Surrogate-model predictions

compound & method & remark & work of interfacial separation [J/m^2] \\
\hline
tetragonal YSi$_2$ (001) on top of hexagonal LiPd (0001) & estimated r2SCAN+rVV10 & - & 3 \\
orthorhombic Ni$_2$Ge (001) on top of orthorhombic CaNb$_2$O$_4$ (010) & estimated r2SCAN+rVV10 & this method failed a lab check: work of separation & 1.51 \\
cubic HfN (100) on top of hcp Er (10$\bar{1}$1) & estimated r2SCAN+rVV10 & - & 2.44 \\
Im-3m W(100) on R-3m YOF(0001) & estimated r2SCAN+rVV10 & this method failed a lab check: work of separation & 1.14 \\
P6/mmm NbAu2(10-10) on Fm-3m ZrO2(111) & estimated r2SCAN+rVV10 & this method failed a lab check: work of separation & 2.16 \\
cubic LaPd$_3$ (100) on top of cubic Ir (110) & estimated r2SCAN+rVV10 & - & 4.11 \\
B2 TiRe (100) on top of cubic SrTe (100) & estimated r2SCAN+rVV10 & this method failed a lab check: work of separation & 1.4 \\
P63/mcm Zr5Si3(0001) on P63/mcm Hf5Ge3(0001) & estimated r2SCAN+rVV10 & - & 4.47 \\
hexagonal NbSi$_2$ (0001) on top of cubic ZrMo$_2$ (111) & estimated r2SCAN+rVV10 & - & 4.87 \\
CsCl-type NdCd (100) on top of cubic GaSb (100) & estimated r2SCAN+rVV10 & this method failed a lab check: work of separation & 2.55 \\
hexagonal YB$_2$ (10$\bar{1}$0) on top of cubic TiIr$_3$ (110) & estimated r2SCAN+rVV10 & - & 6.35 \\
rhombohedral MgTiO$_3$ (10$\bar{1}$4) on top of orthorhombic antiperovskite Sr$_3$SiO (100) & estimated r2SCAN+rVV10 & - & 0.98 \\